Q: What does ML-r2SCAN+U, with HSE06's ε∞ give for rhombohedral Fe3 Mo4 O12 Sr1 (No. 146)?
A: The ε(0) is 21.6.